Estimates, from a fitted model

For each compound: ML-estimated enthalpy of formation ΔH_f [eV atom⁻¹]; ML-estimated volume per atom [Å³]; ML-estimated melting point [kelvins]; ML-estimated room-temperature thermal conductivity [W/(m K)]; ML-estimated shear modulus [gigapascals]
CaCeO3 is -3.56, 14.64, 2220, 4.5, 60
SrSeBr4I2 is -0.92, 35.9, 591, 0.57, 6.5
Sr5Y3 is 0.01, 45.9, 1042, 3.4, 8.7
ZrSc2 is -0.11, 24.1, 1661, 14, 31.8
GeH6Rb2S6 is -0.60, 20.1, 576, 0.9, 7.0
Cr2Au is 0.03, 14.65, 1619, 29, 68
PO is -1.60, 16.57, 591, 7.7, 11.4
Cs2NaNdF6 is -3.57, 19.21, 1188, 0.9, 18.7
Na2Be2Zn6MoS12 is -0.99, 20.3, 1262, 1.7, 21.8
SrFe2Ga9 [P6/mmm] is -0.27, 17.49, 1047, 7.2, 46.1
Lu5Sn3 is -0.75, 26.0, 2146, 4.6, 46.6
HBrO3 is -0.25, 12.95, 366, 1.5, 11.4
GeCl2 [P-3m1] is -0.90, 26.2, 422, 1.7, 9.2
Ba14Si19 is -0.52, 30.3, 1340, 1.2, 19.1
TeS2 is 0.00, 26.2, 567, 1.8, 11.8
BLi4B3 is -0.27, 10.33, 1429, 27, 54
Si5Be3 is 0.01, 14.32, 1224, 22, 71
Ce2MnSb3 is -1.00, 27.9, 1566, 2.0, 32.1
Mg(AlF4)2 is -3.88, 11.58, 1207, 7.6, 58
Cu10Hf7 is -0.15, 15.75, 1379, 22, 51
CaVH3O5 is -2.05, 10.71, 880, 2.4, 23.7
Na3GaF6 is -3.06, 12.36, 1162, 3.0, 25.7
Ag3SbS4 is -0.17, 23.6, 909, 0.49, 11.7
Cs2RbLaCl6 is -2.45, 38.8, 1062, 0.65, 7.2
V5Ga3 is -0.26, 14.23, 1597, 6.0, 78
SiO6 is -0.93, 14.40, 381, 4.1, 13.5
Rb4I2O is -1.50, 39.1, 792, 0.67, 6.9
CrNiF5 is -2.64, 11.94, 1318, 3.3, 45.1
Co2O3 is -1.27, 8.95, 1777, 17, 113
Al2GeO5 is -2.93, 10.66, 1983, 8, 92
Na2Ge0.2Ti0.8F6 is -3.30, 13.24, 815, 2.1, 20.3
Ni2PbC8O8 is -0.70, 16.30, 895, 3.4, 15.6